Machine-learning estimates.

We ran ML-r²SCAN on Ga3CuBa2Ge4 (space group P-4m2, no. 115) and found that its shear modulus is 30 GPa. When Ag6Zn3Ge3Te8Se4 (space group P-1, no. 2) is calculated with ML-r2SCAN+rVV10, the shear modulus is 15 GPa. We ran ML-r²SCAN on Lu2Ca2S5 (space group Cmc2_1, no. 36) and found that its shear modulus is 34 GPa. We ran ML-r2SCAN+rVV10 on TbNiIn2 (space group Cmcm) and found that its shear modulus is 47 GPa. We ran ML-r²SCAN on GaK5RbCsAs2 (space group P3m1, no. 156) and found that its shear modulus is 3.6 GPa. When Y6PtFe2 (space group P4_2/mnm, no. 136) is calculated with ML-r2SCAN+U, the shear modulus is 25 GPa. When Na6O9Se2 (space group Pbcm, no. 57) is calculated with ML-r²SCAN, the shear modulus is 22 GPa. When TaNb2FeRh2Se12 (space group R3) is calculated with ML-r2SCAN+rVV10, the shear modulus is 22 GPa. When LiTlSi3Te6Se2 (space group P-1) is calculated with ML-r2SCAN+rVV10, the shear modulus is 7 GPa. When Ca3AsN (space group Pm-3m, no. 221) is calculated with ML-r2SCAN+rVV10, the shear modulus is 59 GPa. We ran ML-r²SCAN on Cr2Ni (space group P-3m1) and found that its shear modulus is 90 GPa. When Mg2CoLa4 (space group C2/m, no. 12) is calculated with ML-r²SCAN, the shear modulus is 14 GPa. When GaAg2Dy (space group Fm-3m, no. 225) is calculated with ML-GGA-PBEsol, the shear modulus is 21 GPa. We ran ML-r²SCAN on BiPt3Mg4Ba2 (space group P-4m2, no. 115) and found that its shear modulus is 19 GPa. When GdLuAgMoO7 (space group P21/c) is calculated with ML-r2SCAN+U+rVV10, the shear modulus is 51 GPa. We ran ML-r²SCAN on Fe14InMn2Y12O5 (space group Immm, no. 71) and found that its shear modulus is 60 GPa. When DyRh4B4 (space group P42/nmc) is calculated with ML-r²SCAN, the shear modulus is 97 GPa. When Ge3MoO6 (space group C222_1, no. 20) is calculated with ML-r2SCAN+U, the shear modulus is 21 GPa. We ran ML-r²SCAN on Pt5Mn (space group P4/mmm, no. 123) and found that its shear modulus is 79 GPa. When MnSc4HfSe3S6 (space group P-1, no. 2) is calculated with ML-r²SCAN, the shear modulus is 38 GPa. We ran ML-r2SCAN+rVV10 on CoInTeTl (space group R-3m) and found that its shear modulus is 16 GPa. When LaWO2Cl4 (space group C2/m) is calculated with ML-r2SCAN+U+rVV10, the shear modulus is 23 GPa. We ran ML-r²SCAN on Ga4IrRa (space group Pmma, no. 51) and found that its shear modulus is 33 GPa. We ran ML-r²SCAN on V4NbPa3ThSi3O28 (space group P1, no. 1) and found that its shear modulus is 30 GPa. When PbCaS2 (space group R-3m, no. 166) is calculated with ML-r2SCAN+rVV10, the shear modulus is 36 GPa. When MoAg2I4O14 (space group C2/c, no. 15) is calculated with ML-r²SCAN, the shear modulus is 16 GPa. When Th5PSe4 (space group I4/mmm, no. 139) is calculated with ML-r²SCAN, the shear modulus is 35 GPa. When BaAsS3 (space group P2_1/c, no. 14) is calculated with ML-r2SCAN+rVV10, the shear modulus is 13 GPa. When Lu8Y4GeN2 (space group I4/mmm, no. 139) is calculated with ML-r²SCAN, the shear modulus is 43 GPa. We ran ML-r²SCAN on Ga3Pt2Co3 (space group Cmcm, no. 63) and found that its shear modulus is 57 GPa. We ran ML-r2SCAN+U on IrNiBi2S6 (space group R-3, no. 148) and found that its shear modulus is 31 GPa. When Au2Mg6Th (space group Fd-3m, no. 227) is calculated with ML-r²SCAN, the shear modulus is 29 GPa.